Output of a DFT surrogate (not first-principles results)

Within ML-r²SCAN+U, AlFeRa2O5 in Cmc2_1 is found to have a predicted energy gap of 2.79 eV.

Within ML-r²SCAN+rVV10 with HSE06 band edges, a substitutional silicon impurity in P (elemental phosphorus) in Cmce (remark: further charges may be stable) is found to have a charge-state transition level (0/-) referenced to the VBM of 0.03 eV.

amorphous Ta11P11Te53Se25 (at.%) was studied in ML-r²SCAN+rVV10 (remark: a learned potential made the glass), where its gravimetric density equals 5.44 g cm⁻³.

Within ML-DFT (r2SCAN), Mg3RuSc4 in P4/mmm is found to have a predicted energy gap of 0.00 eV.

Within ML-DFT (r2SCAN), V3Si/Ga2AsP(001) is found to have an interfacial energy of 0.64 J m⁻².

AlScTeO6 in Cm was studied in ML-r²SCAN+U and HSE06, where its ε_inf equals 3.60.

Within ML-hybrid DFT (HSE06), Nb2O5 (diniobium pentoxide) in C2/m is found to have a predicted energy gap of 3.58 eV.

The (10-1) surface of Cs4Hf3S14 in C2/c was studied in ML-r²SCAN+rVV10, where its surface energy per unit area equals 0.25 J m⁻².

amorphous TiO2–Sc2O3 (80.2 mol% TiO2, 19.8 mol% Sc2O3) was studied in ML-r²SCAN+rVV10 (remark: a learned potential made the glass), where its gravimetric density equals 3.92 g cm⁻³.

Within ML-DFT (r2SCAN), amorphous SiO2–Y2O3–SrO–Al2O3 (69.4 mol% SiO2, 12.7 mol% Y2O3, 15 mol% SrO, 2.9 mol% Al2O3) (remark: a learned potential made the glass) is found to have a predicted bandgap with tail states of 4.61 eV.

InGdI3Br3 in R-3 was studied in ML-r²SCAN+rVV10, where its electron effective mass m* equals 1.57 m_0.

Within ML-hybrid DFT (HSE06), selenium-site bromine in NdNaSe2 in R-3m (remark: further charges may be stable; 4f levels left out) is found to have a charge-state transition level (+/0) referenced to the VBM of 2.48 eV.

NiSb2/c-BN(001) was studied in ML-r²SCAN with HSE06 band edges (remark: this method failed a lab check), where its electron barrier height equals 3.08 eV.

A (1 1 -3) slab of PuRh2Li3S6 in C2/m (from the bulk band edges) was studied in ML-hybrid DFT (HSE06), where its valence band maximum below the vacuum level equals 5.66 eV.

Within ML-RPBE, a (0001) slab of Au4RhGd5 in R-3m is found to have a RPBE adsorption energy of N of -1.16 eV.

Within ML-r²SCAN+rVV10, amorphous Zr0.54Sr0.27Al0.14La0.05O0.43N0.8 (remark: a learned potential made the glass) is found to have an energy of formation of -2.18 eV atom⁻¹.

Sr-terminated SrSnO3(010) (orthorhombic perovskite structure) covered by CuAu(101) was studied in ML-r²SCAN+rVV10 (remark: this method failed a lab check), where its W_sep equals 0.82 J m⁻².

BeAl2GeO6 in Pnma was studied in ML-hybrid DFT (HSE06), where its predicted energy gap equals 6.33 eV.

Within ML-r²SCAN+rVV10, GeVO5 in Pmm2 is found to have a predicted energy gap of 1.07 eV.

Within ML-r²SCAN+rVV10, amorphous Hf98Ge2 oxide (remark: a learned potential made the glass) is found to have a Young's modulus (Y) of 151 GPa.

Within ML-DFT (r2SCAN), Th4CN3 in Pm-3m is found to have a modulus of rigidity (G) of 95 GPa.

Within ML-DFT (r2SCAN), NpB12 (neptunium dodecaboride) in Fm-3m is found to have a predicted energy gap of 0.00 eV.

Within ML-r²SCAN with HSE06's shift, amorphous Ge17As69P14 (remark: a learned potential made the glass; this method failed a lab check) is found to have a predicted Tauc-plot optical bandgap of 0.82 eV.

Within ML-DFT (r2SCAN), NiMo in Pmma (remark: without LO-TO splitting) is found to have a highest-frequency Γ mode without LO–TO splitting of 261 cm^-1.